Machine-learning estimates, not calculations

Fe on Al's site next to Sr on Al's site in α-Al2O3 (R-3c) was studied in ML-estimated HSE, where its pair binding energy for Fe_Al (q = +1) + Sr_Al (q = 0) ⇌ (Fe_Al-Sr_Al) (q = +1) (isolated defects minus complex) equals 0.91 eV.
Within ML-predicted HSE, Li on Si's site next to a vacancy of O in α-quartz SiO2 (P3221) (remark: shallow levels aren't counted) is found to have a transition level (+/−) above E_v of 2.63 eV.
Within surrogate HSE, a defect pair of a calcium-for-boron substitution and an aluminum-for-boron substitution in h-BN (P63/mmc) (remark: shallow levels aren't counted) is found to have an acceptor level (0/−) above E_v of 2.41 eV.
A defect pair of an iron interstitial and a scandium-for-hafnium substitution in monoclinic HfO2 was studied in ML-predicted HSE, where its pair binding energy for Sc_Hf (q = -1) + Fe_i (q = -1) ⇌ (Sc_Hf-Fe_i) (q = -2) (isolated defects minus complex) equals 0.06 eV.
A defect pair of a chromium interstitial and a bromine-for-selenium substitution in 2H-WSe2 was studied in estimated HSE, where its pair binding energy for Br_Se (q = +1) + Cr_i (q = +2) ⇌ (Br_Se-Cr_i) (q = +3) (isolated defects minus complex) equals -0.83 eV.
A defect pair of a rhenium-for-aluminum substitution and a magnesium-for-aluminum substitution in wurtzite AlN was studied in surrogate HSE, where its pair binding energy for Mg_Al (q = 0) + Re_Al (q = +2) ⇌ (Mg_Al-Re_Al) (q = +2) (isolated defects minus complex) equals 1.14 eV.
Within ML-estimated HSE, a defect pair of a tungsten-for-gallium substitution and a phosphorus-for-oxygen substitution in InGaZnO4 (P2/m) (an ordered alloy) is found to have a pair binding energy for P_O (q = +5) + W_Ga (q = +3) ⇌ (P_O-W_Ga) (q = +8) (isolated defects minus complex) of -3.09 eV.
Within estimated HSE, Al on W's site next to Na on W's site in 2H-WS2 (P63/mmc) is found to have a pair binding energy for Al_W (q = -1) + Na_W (q = -1) ⇌ (Al_W-Na_W) (q = -2) (isolated defects minus complex) of 0.63 eV.
A defect pair of a tungsten-for-gallium substitution and a selenium-for-oxygen substitution in monoclinic Ga2O3 was studied in estimated HSE (remark: shallow levels aren't counted), where its double donor level (2+/+) above E_v equals 2.3 eV.
Niobium diffusing interstitially in 3C-SiC (singly positive) was studied in ML-estimated r²SCAN, where its migration barrier equals 1.79 eV.
A defect pair of a beryllium interstitial and the vacancy in diamond-cubic Ge was studied in ML-predicted HSE (remark: shallow levels aren't counted), where its acceptor level (0/−) above E_v equals 0.21 eV.
A defect pair of a selenium-for-oxygen substitution and a phosphorus-for-oxygen substitution in rock-salt MgO was studied in surrogate HSE, where its pair binding energy for P_O (q = +1) + Se_O (q = +1) ⇌ (P_O-Se_O) (q = +2) (isolated defects minus complex) equals 1.49 eV.
Within surrogate HSE, a defect pair of a beryllium-for-germanium substitution and a gold-for-germanium substitution in zinc-blende SiGe (an ordered alloy) is found to have a pair binding energy for Fermi level at the valence band maximum (isolated defects minus complex) of 0.76 eV.
Diffusion of oxygen-site phosphorus via oxygen vacancies in wurtzite BeO (singly negative) was studied in ML-predicted r²SCAN, where its migration barrier equals 5.1 eV.
Within ML-estimated HSE, a defect pair of a lithium interstitial and a fluorine interstitial in rhombohedral LaAlO3 (remark: shallow levels aren't counted) is found to have a double donor level (2+/+) above E_v of 0.32 eV.
A defect pair of a fluorine interstitial and a barium-for-zirconium substitution in monoclinic ZrO2 (P21/c) was studied in surrogate HSE (remark: shallow levels aren't counted), where its acceptor level (0/−) below E_c equals 4.24 eV.